| compound | space group | method | refractive index at long wavelengths |
|---|---|---|---|
| Ba3Zn6Hg2P6O25 | P-1, no. 2 | ML-r²SCAN shifted to the HSE06 gap | 1.75 |
| CsNaMgTl3F9 | Pm, no. 6 | ML-r²SCAN shifted to the HSE06 gap | 1.68 |
| Rb4AuBr3 | P21/m | ML-r²SCAN+rVV10 shifted to the HSE06 gap | 1.77 |
| KAgPuTe3 | Cmcm, no. 63 | ML-r²SCAN+rVV10 shifted to the HSE06 gap | 3.36 |
| K2Mn3AgBS6 | C2/c, no. 15 | ML-r²SCAN+rVV10 shifted to the HSE06 gap | 2.20 |
| Sc2BC2F | Pnma | ML-r²SCAN shifted to the HSE06 gap | 2.83 |
| C14H14N2NiO5S2 | P-1, no. 2 | ML-r²SCAN shifted to the HSE06 gap | 1.79 |
| Fe15O28 | P-1, no. 2 | ML-r²SCAN+U shifted to the HSE06 gap | 2.72 |
| C24H20I8N2 | P-1, no. 2 | ML-r²SCAN+rVV10 shifted to the HSE06 gap | 2.18 |
| GeO | F-43m | ML-r²SCAN shifted to the HSE06 gap | 2.23 |
| La6ReO12 | R-3, no. 148 | ML-r²SCAN shifted to the HSE06 gap | 2.09 |
| CaAg2GeSe4 | I222, no. 23 | ML-r²SCAN+rVV10 shifted to the HSE06 gap | 2.79 |
| SnOF2 | P21/c, no. 14 | ML-r²SCAN shifted to the HSE06 gap | 1.66 |
| LaPa7O19 | P-6c2, no. 188 | ML-r²SCAN shifted to the HSE06 gap | 2.18 |
| NaScSnBr6 | P312, no. 149 | ML-r²SCAN+rVV10 shifted to the HSE06 gap | 2.04 |
| AgCdPS4 | Fmm2 | ML-r²SCAN shifted to the HSE06 gap | 2.31 |
| K2LiScF6 | Fm-3m, no. 225 | ML-r²SCAN shifted to the HSE06 gap | 1.451 |
| Ag2MnF5 | C2/c, no. 15 | ML-r²SCAN+U shifted to the HSE06 gap | 1.68 |
| HfNI | R-3m, no. 166 | ML-r²SCAN shifted to the HSE06 gap + SOC | 2.54 |
| NaMn3TlIn3Co2Br17 | P-1, no. 2 | ML-r²SCAN+U+rVV10 shifted to the HSE06 gap | 2.02 |
| Ga2CrN4 | Pnma, no. 62 | ML-r²SCAN shifted to the HSE06 gap | 2.84 |
| Cs2KLaAs2S8 | P-1 | ML-r²SCAN+rVV10 shifted to the HSE06 gap | 2.10 |
| MoF4 | P42/mnm, no. 136 | ML-r²SCAN+U shifted to the HSE06 gap | 1.68 |
| Sb(N3)3 | P-1, no. 2 | ML-r²SCAN shifted to the HSE06 gap + SOC | 2.13 |